Properties predicted by machine learning for known or invented materials.

[ML-r²SCAN] ScU2Cu6P7 (Pm): free-carrier plasma frequency = 1.5 eV
[ML-r²SCAN] Os dissolved in Mo at 500 K: grain-boundary segregation free energy ΔG_seg = -0.9 eV
[ML-HSE] La4Zr3O12 (P1), point defect N_O (remark: further charges may be stable): (0/−1) CTL above the VBM = 2.0 eV
[ML-HSE] TmPtSb (F-43m), O on Sb's site (remark: further charges may be stable; 4f levels left out): (0/−1) CTL above the VBM = 0.2 eV